{"compound": "Bi2Pd4Se3S4", "space_group": "P-1", "method": "ML-r²SCAN+rVV10", "average LTC at 300 K excluding isotope scattering, from r2SCAN Boltzmann transport calculations [W/m·K]": 2.91}
{"compound": "Sr2NI(0001) covered by TaN(10-10) (P-62m)", "method": "ML-r²SCAN+rVV10", "remark": "this method failed a lab check", "work of separation (WoS) [J m⁻²]": 0.81}
{"compound": "Bi2Te3(0001) covered by ScPd3(100)", "method": "ML-r²SCAN+rVV10", "remark": "this method failed a lab check", "work of separation (WoS) [J m⁻²]": 1.64}
{"compound": "4H-SiC with an amorphous BeZrO3 overlayer", "method": "ML-r²SCAN with hybrid band edges", "remark": "a learned potential made the glass; this method failed a lab check", "conduction-band offset ΔEc (BeZrO3 relative to 4H-SiC) [eV]": 0.76}
{"compound": "La2O2Se (lanthanum oxyselenide)", "space_group": "P-3m1", "method": "ML-r2SCAN meta-GGA", "CBM effective mass [m_0]": 0.82}
{"compound": "HfWO4 (110) surface", "space_group": "Pmn21", "method": "ML-r²SCAN+rVV10", "ionisation energy [eV]": 4.91}
{"compound": "amorphous Y62Zn28Ga10 oxide", "method": "ML-r²SCAN+rVV10", "remark": "a learned potential made the glass", "dens. [g cm⁻³]": 5.25}
{"compound": "Ba4IrPd2O11", "space_group": "C2/c", "method": "ML-r2SCAN meta-GGA", "CBM effective mass [m_0]": 13.2}
{"compound": "Tl2CuVS4", "space_group": "Fddd", "method": "ML-r²SCAN+rVV10", "CBM effective mass [m_0]": 2.26}
{"compound": "Zr3In on c-BN(001)", "method": "ML-r2SCAN meta-GGA", "interfacial energy [J m⁻²]": 2.04}
{"compound": "β-Ga2O3(-201) with a TiPdGe overlayer", "method": "ML-r2SCAN meta-GGA", "interfacial energy [J m⁻²]": -1.32}
{"compound": "Cu2Al2O5", "space_group": "Pna21", "system": "neutral Cu vacancy, Cu-rich", "method": "ML-r2SCAN meta-GGA", "formation energy [eV]": 2.27}
{"compound": "CaV8O21", "space_group": "P-1", "system": "Mo_V center", "method": "an ML model of the study of a defect (r²SCAN, against HSE06's band edges, with one trapped carrier's self-interaction removed)", "remark": "further charges may be stable", "defect formation energy at mid-gap under the most favorable growth conditions [eV]": -1.19}
{"compound": "NiSeO4·H2O", "space_group": "C2/c", "method": "ML-r²SCAN+U and HSE06", "static dielectric constant ε0": 6.00}
{"compound": "YScS3", "space_group": "Cmcm", "system": "(110) surface", "method": "ML-r²SCAN+rVV10", "E_surf [J m⁻²]": 0.85}
{"compound": "AlTi4O8", "space_group": "C2/m", "system": "Al and Ti on each other's sites, charge: 0", "method": "ML-r2SCAN meta-GGA", "energy cost of swapping two nearby atoms [eV]": -0.14}
{"compound": "CaNa2F8", "space_group": "P4/mcc", "method": "ML-r2SCAN meta-GGA", "remark": "without LO-TO splitting", "maximum zone-center phonon frequency (no LO-TO splitting) [cm-1]": 572}
{"compound": "amorphous Fe75Ta25", "method": "ML-r2SCAN meta-GGA", "remark": "a learned potential made the glass", "dens. [g cm⁻³]": 10.89}
{"compound": "melt-quenched amorphous Ta0.45B0.28Bi0.27O1.95", "method": "ML-r²SCAN+rVV10", "remark": "a learned potential made the glass", "formation energy [eV/atom]": -2.51}
{"compound": "Hf3Ta3Ge4C4", "space_group": "Cm", "method": "ML-r2SCAN meta-GGA", "estimated E_gap [eV]": 0.00}
{"compound": "Gd3GaO6(110)/Bi2Te2Se(0001) heterointerface", "method": "ML-r²SCAN+rVV10 with HSE06 band edges", "remark": "4f levels left out", "valence band lineup (Gd3GaO6 measured from Bi2Te2Se) [eV]": -1.07}
{"compound": "β-AlGaO3/β-Ga2O3 interface on a (−201) β-Al0.25Ga1.75O3 substrate", "method": "an ML model of a dielectric-dependent hybrid + spin-orbit coupling", "remark": "this method failed a lab check", "conduction band lineup (β-Ga2O3 measured from β-AlGaO3) [eV]": -0.85}
{"compound": "Lu3Ho5O12", "space_group": "Ia-3d", "method": "ML-r2SCAN meta-GGA", "formation enthalpy [eV/atom]": -3.81}
{"compound": "melt-quenched amorphous Zr0.69Y0.21Al0.1O1.845", "method": "ML-r²SCAN with HSE06's shift", "remark": "a learned potential made the glass; this method failed a lab check", "estimated Eg (Tauc) [eV]": 5.22}
{"compound": "amorphous Si81Cr19 oxide", "method": "ML-r²SCAN+rVV10", "remark": "a learned potential made the glass", "Young modulus [GPa]": 63}
{"compound": "Mn8B2Br5F17", "space_group": "Pm", "method": "ML-HSE06 hybrid DFT", "estimated E_gap [eV]": 4.44}
{"compound": "amorphous Sb31As7Te62", "method": "ML-r²SCAN+D3", "remark": "a learned potential made the glass", "estimated bandgap without tail states [eV]": 0.93}
{"compound": "KGaSiC3", "space_group": "P63/mmc", "method": "ML-r2SCAN meta-GGA", "rigidity modulus [GPa]": 64}
{"compound": "AlBN2", "space_group": "P21/c", "system": "evaluated at temperature T = 300 K", "method": "ML-r2SCAN meta-GGA", "lattice contribution to thermal conductivity in the isotopically pure limit [W/m·K]": 76}
{"compound": "ZrIr2Si2", "space_group": "P4/nmm", "method": "ML-r2SCAN meta-GGA", "estimated E_gap [eV]": 0.00}
{"compound": "Zr2TiZn3 (100) surface", "space_group": "P4/mmm", "method": "ML-r²SCAN+rVV10", "E_surf [J m⁻²]": 2.25}
{"compound": "ordered Mg0.5Zn0.5O (101) surface", "space_group": "P-4m2", "system": "from the bulk band edges", "method": "ML-r²SCAN+rVV10", "ionisation energy [eV]": 6.06}